Machine-learning estimates for real and hypothetical materials (not simulated directly).

We ran ML-r²SCAN+rVV10 on Zr₃Si₃Bi₇Pd₃Se₁₁ (space group Pmm2, orthorhombic) and found that its mean linear thermal expansion at 300 K is 9.9 ppm/K.
We ran ML-r²SCAN, quasi-harmonic to first order on Cu₂Ge (space group I4/mmm, tetragonal) and found that its mean linear thermal expansion at 300 K by r2SCAN is 20.8 10⁻⁶/K.
We ran ML-r2SCAN on Zr₃AsO₄ (space group P-1, triclinic) and found that its mean linear thermal expansion at 300 K is 7.4 ppm/K.
When Be₂V₂O₇ (space group C2/c, monoclinic) is calculated with ML-r²SCAN, quasi-harmonic to first order, the mean linear thermal expansion at 300 K by r2SCAN is 3.5 10⁻⁶/K.
When Hf10VSb5 (space group P-3m1) is calculated with ML-r²SCAN, quasi-harmonic to first order, the mean linear thermal expansion at 300 K by r2SCAN is 9.1 10⁻⁶/K.
When MgMnO₃ (space group R-3m, rhombohedral) is calculated with ML-r²SCAN, quasi-harmonic to first order, the mean linear thermal expansion at 300 K by r2SCAN is 6.7 10⁻⁶/K.
When SrCdHf2O6 (space group Pmn21) is calculated with ML-r²SCAN+rVV10, the mean linear thermal expansion at 300 K is 7.0 ppm/K.
When CsAu₃Si₂ (space group Pmmn, orthorhombic) is calculated with ML-r2SCAN, the mean linear thermal expansion at 300 K is 16.4 ppm/K.
When gallium suboxide (space group P-3m1, trigonal) is calculated with ML-r2SCAN, the mean linear thermal expansion at 300 K is 18.4 ppm/K.
When ZnBe₃Se₄ (space group P6₃/mcm, hexagonal) is calculated with ML-r2SCAN, the mean linear thermal expansion at 300 K is 8.9 ppm/K.
We ran ML-r²SCAN, quasi-harmonic to first order on Li₃TiN₂ (space group I-42d, tetragonal) and found that its mean linear thermal expansion at 300 K by r2SCAN is 15.9 10⁻⁶/K.
We ran ML-r2SCAN on Ag3Cu (space group Pmmn) and found that its mean linear thermal expansion at 300 K is 20.3 ppm/K.
We ran ML-r²SCAN, quasi-harmonic to first order on La₆Ni₆S₁₇ (space group I-43m, cubic) and found that its mean linear thermal expansion at 300 K by r2SCAN is 10.9 10⁻⁶/K.
We ran ML-r2SCAN on Pa₂Sn₄O₉ (space group I4/m, tetragonal) and found that its mean linear thermal expansion at 300 K is 8.3 ppm/K.
When Pr₂VNbO₈ (space group C2, monoclinic) is calculated with ML-r²SCAN, quasi-harmonic to first order, the mean linear thermal expansion at 300 K by r2SCAN is 10.6 10⁻⁶/K.
When Ca₂DyGa₂Si₄Ge₇ (space group Pnma, orthorhombic) is calculated with ML-r²SCAN, quasi-harmonic to first order, the mean linear thermal expansion at 300 K by r2SCAN is 10.4 10⁻⁶/K.